HfPtSn (P-62m) / ML-r2SCAN / total density of states (TDOS) at E_F: 0.272 per eV per atom
Li4CrO4 (P-1) / ML-r2SCAN / largest site-resolved magnetic moment: 1.47 μB
TaNb4Pt (P21/m) / ML-r2SCAN / elastic stiffness constant C12: 159 GPa
K4Na3LiSe4 (P4/nmm) / ML-r2SCAN+rVV10 / estimated band gap volume deformation potential: -3.43 eV
Ba6SrSc2Te6S4 (P-1) / ML-r2SCAN+rVV10 / ratio of bulk to shear moduli (K/G): 1.77
Ga16Ag7Sn4Ge4Pd3 (R-3m) / ML-r2SCAN / Drude plasma energy (maximum over directions): 5.33 eV
Mg(BF4)2 (C2/c) / ML-r2SCAN+rVV10 / bandgap pressure coefficient α_P: 101 meV/GPa
Y2Ni6Rh (P-3m1) / ML-r2SCAN / cohesion energy: 4.92 eV atom⁻¹
Zn2Al2S5 (Cc) / ML-HSEsol / estimated lowest direct bandgap: 3.76 eV
CaTb2PtO6 (Fdd2) / ML-r2SCAN / elastic stiffness constant C12: 122 GPa
interface of Al0.375Ga0.625As0.375P0.625 with AlAs, pseudomorphic on Ge(110) / ML-HSE06+SOC / estimated band gap of Al0.375Ga0.625As0.375P0.625: 1.90 eV
Li4Co2TiSnO8 (P2221) / ML-r2SCAN+U / average volume per atom: 9.57 Å^3/atom